Rough figures, taken from calculations and perturbed at random

rhombohedral LAO (space group R-3c), Si_{i} migration, net charge +4 by approximate HSE06 (remark: r2SCAN's barrier changed by +0.31 eV from the smaller supercell to the larger, so it may not be converged in the cell's size) -> migration barrier (in all three dimensions) 0.52 eV
ZnS (space group F-43m), H migration by the interstitial mechanism, zinc-blende, charge +1 by approximate r2SCAN -> migration barrier (in all three dimensions) 0.55 eV
monoclinic hafnia (space group P21/c), Ti_{i} migration, net charge +4 by approximate r2SCAN -> migration barrier (along [1 0 1]) 2.12 eV
rutile stannic oxide (space group P42/mnm), La_{i} migration, triply positive by approximate r2SCAN (remark: The lowest form's or the saddle's largest moves, in the smaller cell and then in HSE06, add up to over 0.8 Å, so HSE06's value is less sure) -> migration barrier (in all three dimensions) 1.99 eV
α-quartz silicon dioxide (space group P3221), Pd_{i} migration, net charge 0 by approximate r2SCAN -> migration barrier (along [0 0 1]) 0.27 eV
hexagonal boron nitride (space group P63/mmc), interstitial vanadium diffusion, doubly positive, unpaired electrons: 3 by approximate r2SCAN -> migration barrier (within the (0 0 1) plane) 1.49 eV
wurtzite beryllia (space group P63mc), B_{i} migration, triply positive by approximate r2SCAN (remark: r2SCAN's barrier changed by +0.32 eV from the smaller supercell to the larger, so it may not be converged in the cell's size) -> migration barrier (in all three dimensions) 1.71 eV
ZnSe (space group F-43m), H migration by the interstitial mechanism, zinc-blende, charge +1 by approximate r2SCAN -> migration barrier (in all three dimensions) 0.46 eV
Ga2O3 (space group C2/m), Ti migration by the vacancy mechanism, β-phase, on Ga's site, paired with a vacancy of Ga, charge -2 by approximate r2SCAN -> migration barrier (along [0 1 0]) 2.63 eV
bcc tungsten (space group Im-3m), Vac_{W}-mediated Cu_{W} diffusion by approximate r2SCAN -> migration barrier (in all three dimensions) 2.28 eV
GaN (space group P63mc), Ta migration by the interstitial mechanism, wurtzite, charge +2, unpaired electrons: 1 by approximate r2SCAN -> migration barrier (within the (0 0 1) plane) 1.4 eV
diamond-cubic germanium (space group Fd-3m), Ca_{i} migration, doubly positive by approximate HSE06 -> migration barrier (in all three dimensions) 1.3 eV
GaAs (space group F-43m), Na migration by the interstitial mechanism, zinc-blende, charge +1 by approximate r2SCAN -> migration barrier (in all three dimensions) 1.02 eV
diamond-cubic carbon (space group Fd-3m), As_{i} migration, singly positive, unpaired electrons: 2 by approximate HSE06 (remark: If the spin changes on the way, to 0 unpaired electrons, the barrier in r2SCAN could be as low as 7.98 eV; If the spin changes on the way, to 0 unpaired electrons, the barrier in HSE06 could be as low as 7.86 eV) -> migration barrier (in all three dimensions) 7.94 eV
rutile titania (space group P42/mnm), N_{i} migration, triply positive by approximate HSE06 -> migration barrier (in all three dimensions) 1.36 eV
diamond-cubic silicon (space group Fd-3m), Vac_{Si}-mediated Sb_{Si} diffusion, singly positive by approximate HSE06 -> migration barrier (in all three dimensions) 1.58 eV
hcp cobalt (space group P63/mmc), Vac_{Co}-mediated Pt_{Co} diffusion by approximate r2SCAN -> migration barrier (in all three dimensions) 0.52 eV
AlAs (space group F-43m), H migration by the interstitial mechanism, zinc-blende, charge +1 by approximate HSE06 -> migration barrier (in all three dimensions) 0.45 eV
θ-aluminum oxide (space group C2/m), Zr_{i} migration, doubly positive by approximate HSE06 -> migration barrier (along [0 0 1]) 1.64 eV
zinc-blende indium(III) phosphide (space group F-43m), Ti_{i} migration, net charge +4 by approximate r2SCAN -> migration barrier (in all three dimensions) 2.09 eV
rock-salt titanium mononitride (space group Fm-3m), Vac_{Ti}-mediated W_{Ti} diffusion by approximate r2SCAN -> migration barrier (in all three dimensions) 4.84 eV
Ta (space group Im-3m), H migration by the interstitial mechanism, bcc by approximate r2SCAN -> migration barrier (in all three dimensions) 0.04 eV
bixbyite indium(III) oxide (space group Ia-3), Vac_{In}-mediated Fe_{In} diffusion, triply negative, unpaired electrons: 5 by approximate r2SCAN -> migration barrier (in all three dimensions) 1.69 eV
hexagonal lanthana (space group P-3m1), Sb_{i} migration, net charge +5 by approximate r2SCAN -> migration barrier (within the (0 0 1) plane) 2.36 eV
4H-silicon carbide (space group P63mc), B_{i} migration, triply positive by approximate r2SCAN -> migration barrier (within the (0 0 1) plane) 2.16 eV
TiSi2 (space group Fddd), Nb migration by the vacancy mechanism, C54, on Ti's site, paired with a vacancy of Ti by approximate r2SCAN -> migration barrier (in all three dimensions) 4.93 eV
bcc molybdenum (space group Im-3m), O_{i} migration by approximate r2SCAN -> migration barrier (in all three dimensions) 0.09 eV
hcp ruthenium metal (space group P63/mmc), Vac_{Ru}-mediated Cr_{Ru} diffusion by approximate r2SCAN -> migration barrier (in all three dimensions) 2.12 eV
tetragonal STO (space group I4/mcm), Cl_{i} migration, singly positive by approximate HSE06 -> migration barrier (in all three dimensions) 1.83 eV
GaP (space group F-43m), In migration by the interstitial mechanism, zinc-blende, charge +1 by approximate r2SCAN -> migration barrier (in all three dimensions) 0.71 eV
ordered crystalline IGZO (space group P2/m), Br_{i} migration, singly positive by approximate HSE06 -> migration barrier (along [0 1 0]) 1.3 eV
zinc-blende ZnTe (space group F-43m), Vac_{Zn}-mediated Ca_{Zn} diffusion, doubly negative by approximate r2SCAN -> migration barrier (in all three dimensions) 1.25 eV